Estimated by a model fitted to DFT

{"formula": "alpha-quartz SiO2", "sg": "P3221", "case": "N on O's site next to Re on Si's site", "xc": "surrogate HSE", "E_bind (isolated defects minus complex) for N_O[−] + Re_Si[−] -> (N_O-Re_Si)[2−] [eV]": -0.53}